Estimates, from a fitted model

Columns: ML-estimated volume per atom [Å³]; ML-estimated formation enthalpy [eV/at.]
BiC18Br3Cl4F20: 16.2 -0.90
SrCaGaF7: 13.5 -3.73
K6P4Pb3S16 (R3m): 26 -0.86
Zn3Si: 15.9 0.01
Ga2VBr8: 31 -1.07
Na3DySi2O7: 13.4 -3.00
KNdMoW2O10: 13.5 -2.54
K2LiZr3H6N7: 11.9 -0.83
CeOsSb: 23 -0.68
Te4Mo2H4Cl5F6: 20 -1.12
O6SV2 (P2_12_12): 12.2 -2.04
H5C3BrO2 (P2_1/c): 11.0 -0.44
ZnH10Zr4O2Cl2: 11.4 -1.16
HfLi5O9Yb3: 11.0 -3.15
Cs3AgFeCl6: 31 -1.74
Zn3B2H10C2Br4O12: 12.3 -1.38